Approximate values: calculated results with some random noise added.

For a SiGe channel with an a-Al0.7Sm0.3O1.5 dielectric (remark: a learned potential made the glass; this method failed its lab check; 4f levels left out), the ΔE_c (barrier for electrons) expected from approximate r2SCAN with hybrid band edges is about 2.37 eV.
For the binding energy of the complex (E_F at the CBM, energy released on pairing) of the (Si_Ga–N_P) defect complex in zinc-blende gallium phosphide, approximate HSE06 yields 0.77 eV.
Here the band offset VBM(In0.1875Ga0.8125As0.25P0.75) − VBM(In0.0625Al0.3125Ga0.625P) for the In0.1875Ga0.8125As0.25P0.75/In0.0625Al0.3125Ga0.625P interface, pseudomorphic on GaP(001) is given by approximate HSE06 + SOC as about 0.60 eV.
System: the (Y_La–F_O) defect complex in A-type lanthanum oxide; functional: approximate HSE06; metastable (0/−) charge transition level below the CBM: 0.6 eV.
Result for the 2D heterostructure WSSe/HfSe2, approximate r2SCAN+rVV10 with HSE06 band edges level, band offset CBM(WSSe) − CBM(HfSe2): about 1.8 eV.
Approximate r2SCAN+rVV10 with HSE06 band edges predicts the band offset VBM(La3TaO7) − VBM(CaIn2P2) for a film of orthorhombic La3TaO7 (110) on hexagonal CaIn2P2 (0001) to be -2.0 eV.
For S on O's site next to a vacancy of O in alpha-quartz SiO2 (P3221), approximate PBE0 gives the binding energy of the complex (S_O× + V_O′ → (S_O-V_O)′, energy released on pairing) as 0.52 eV.
With exchange and correlation described by approximate r2SCAN with hybrid band edges, the ΔE_v (barrier for holes) for a Si channel with an a-Sr0.6Hf0.4O1.4 dielectric (remark: a learned potential made the glass; this method failed its lab check) is about 3.0 eV.
For the binding energy of the complex (O_P′ + S_P• → (O_P-S_P)×, energy released on pairing) for O on P's site next to S on P's site in zinc-blende GaP (F-43m) (remark: the host may rearrange around O_P–S_P(0)), the approximate HSE06 value is about 0.89 eV.
Approximate r2SCAN upper limit of the migration energy for three-dimensional diffusion for interstitial gallium (Ga_i) diffusion in zirconium silicate (I4_1/amd, zircon-type, triply positive): 1.63 eV.
